Estimates from a network trained on simulations for real and hypothetical materials.

With ML-r2SCAN shifted to the HSE06 gap, we obtain for CsIr(AsO₄)₂ in P-3 a limiting efficiency of a 0.5-micrometre-thick solar cell based on the direct absorption spectrum of 27.5 %.
With ML-r2SCAN+rVV10 shifted to the HSE06 gap, we obtain for H12C11S2N2O8 in P-1 a limiting efficiency of a 0.5-micrometre-thick solar cell based on the direct absorption spectrum of 0.3 %.
Calculations on LiPO₃NH₃ in R3 with ML-r2SCAN shifted to the HSE06 gap yield a limiting efficiency of a 0.5-micrometre-thick solar cell based on the direct absorption spectrum of 0.0 %.
With ML-r2SCAN+rVV10 shifted to the HSE06 gap, we obtain for Tl₃ScSe₆ in Pnnm a limiting efficiency of a 0.5-micrometre-thick solar cell based on the direct absorption spectrum of 20.8 %.
Calculations on ordered KRbSe₀.₇₅S₂.₂₅ in P-1 with ML-r2SCAN+rVV10 shifted to the HSE06 gap yield a limiting efficiency of a 0.5-micrometre-thick solar cell based on the direct absorption spectrum of 14.2 %.
With ML-r2SCAN+rVV10 shifted to the HSE06 gap, we obtain for NaPbBiSe₃ in P-3m1 a limiting efficiency of a 0.5-micrometre-thick solar cell based on the direct absorption spectrum of 21.5 %.
With ML-r2SCAN shifted to the HSE06 gap, we obtain for Ba₃HfZr₂O₉ in P-3m1 a limiting efficiency of a 0.5-micrometre-thick solar cell based on the direct absorption spectrum of 0.0 %.
With ML-r2SCAN shifted to the HSE06 gap, we obtain for Sr₂GaAlO₅ in Cmc2₁ a limiting efficiency of a 0.5-micrometre-thick solar cell based on the direct absorption spectrum of 0.0 %.
With ML-r2SCAN shifted to the HSE06 gap, we obtain for KRhO₂ in R-3m a limiting efficiency of a 0.5-micrometre-thick solar cell based on the direct absorption spectrum of 1.9 %.
Calculations on Sr₃Y₄C₁₅N₂₆ in P2₁/m with ML-r2SCAN shifted to the HSE06 gap yield a limiting efficiency of a 0.5-micrometre-thick solar cell based on the direct absorption spectrum of 0.0 %.
Calculations on Cs₂RbScSn₂ in Ibam with ML-r2SCAN+rVV10 shifted to the HSE06 gap yield a limiting efficiency of a 0.5-micrometre-thick solar cell based on the direct absorption spectrum of 21.2 %.
Calculations on Na₂CeMn₂Cr₂TeO₁₂ in C2/m with ML-r2SCAN shifted to the HSE06 gap yield a limiting efficiency of a 0.5-micrometre-thick solar cell based on the direct absorption spectrum of 9.0 %.
Calculations on Sr₆In₇O₁₆F in I-42d with ML-r2SCAN shifted to the HSE06 gap yield a limiting efficiency of a 0.5-micrometre-thick solar cell based on the direct absorption spectrum of 2.3 %.
With ML-r2SCAN shifted to the HSE06 gap, we obtain for Ag₂SiS₃ in Imm2 a limiting efficiency of a 0.5-micrometre-thick solar cell based on the direct absorption spectrum of 19.0 %.
With ML-r2SCAN+U shifted to the HSE06 gap, we obtain for Rb4BaMn3F12 in P-1 a limiting efficiency of a 0.5-micrometre-thick solar cell based on the direct absorption spectrum of 0.0 %.
Calculations on Rb₂BiMoO₄(PO₄) in Ibca with ML-r2SCAN shifted to the HSE06 gap yield a limiting efficiency of a 0.5-micrometre-thick solar cell based on the direct absorption spectrum of 0.0 %.